Estimates, from a fitted model

Columns: ML-estimated polycrystalline bulk modulus [GPa]; ML-estimated highest zone-center phonon frequency [cm-1]; ML-estimated enthalpy of formation [eV/atom]; ML-estimated point of fusion [kelvins]
silver arsenide: 86, 164, 0.03, 915
ZrCuMo: 159, 266, -0.13, 1632
Lu2Ir2O6.79Si0.21: 213, 744, -2.3, 1959
Zr(TeO4)2: 128, 906, -1.8, 1508
AlHg4Se8: 37.8, 358, -0.36, 913
Pr0.99Gd0.01AlGe: 82, 344, -0.76, 1695
SiRu2C3: 264, 912, 0.09, 1851
Sr4Ge2O7(OH)2: 69, 1841, -2.6, 1600